Please note that all values here are machine-learned estimates of the indicated method's results, not actual calculations or measurements. Some random noise has been added.

What does ML-predicted r2SCAN+rVV10 give for the work of adhesion (energy per area to part the interface into relaxed surfaces, leaving the impurity where the energy is lower) of W(110) in contact with WC-ended ζ-Fe2N-type W2C(110) across an interface containing 0.18 ML of N (remark: this method has passed no lab check, and failed one on pairs that react)? 4.57 J/m2.
Turning to the TiN(001)/TiO2-ended SrTiO3(001) (cubic perovskite structure) boundary decorated with 0.38 ML of F (remark: this method failed a lab check: a work of adhesion's change between two substrates), the ML-predicted r2SCAN+rVV10 relaxed separation work (lower of the values for leaving the impurity on the film or on the substrate) amounts to about 1.5 J/m².
The ML-predicted r2SCAN result for the relaxed separation work (lower of the values for leaving the impurity on the film or on the substrate) of a film of Hf(0001) on Fe2P-type Pd2Si(11-21) with Al at 2.8 atoms per nm² at the interface (remark: not checked against measurements) is 3.3 J/m2.
Method: ML-predicted r2SCAN+rVV10; property: impurity-modified work of separation; structure: an interface holding F at 10.0 atoms per nm² between Rh(001) and AlF3(10-10) (rhombohedral trifluoride structure) (remark: this method failed a lab check: a work of adhesion's change between two substrates); value: about 0.3 J/m2.
As for a layer of Y(0001) on a substrate of Ta2C(01-11) (anti-CdI2 structure) with 2.9e14 atoms/cm² of O sandwiched between them (remark: not checked against measurements), the relaxed adhesion energy (work per area to split the interface, minimized over which surface keeps the impurity) with ML-predicted r2SCAN comes out at 2.2 J/m2.
ML-predicted r2SCAN relaxed work of adhesion for delafossite-type PtCoO2(01-12) covered first with 4.6 atoms/nm² of C and then with Rh(001) (remark: not checked against measurements): 1.8 J/m2.
Result for an interface holding N at 6.1 atoms per nm² between Pb(001) and C40-type TaSi2(11-21) (remark: not checked against measurements), ML-predicted r2SCAN level, work of separation (relaxed separated slabs minus the joined interface, per unit area, with the impurity on its preferred side): about 0.4 J/m².
System: La2SiO5(100) (X1 oxyorthosilicate structure) covered first with 0.80 ML of F and then with Pb(111) (remark: this method failed a lab check: a work of adhesion's change between two substrates); functional: ML-predicted r2SCAN+rVV10; relaxed film-substrate work of separation: about 1.1 J/m².
The predicted relaxed film-substrate work of separation for a film of Cd(0001) on HfO2(110) (polar orthorhombic hafnia structure) with 4.1 atoms of F per square nanometre at the interface (remark: not checked against measurements), using ML-predicted r2SCAN, is about 1.22 J/m2.
When Sn(100)/C49-type TiSi2(001) with Cl at a dose of 1.4e15 cm^-2 between film and substrate (remark: not checked against measurements) is treated with ML-predicted r2SCAN, the work of separation is about 1.02 J/m2.
